A fitted model's guesses for known or invented materials

Compound & Space group & Functional & Distance to the next valence band [eV] \\
\hline
C$_{13}$H$_8$AgF$_3$N$_2$O$_3$S$_2$ & P$\bar{1}$ & ML-r2SCAN+rVV10 & 0.124 \\
ScGaSiO$_5$ & Cc & ML-r2SCAN meta-GGA & 0.042 \\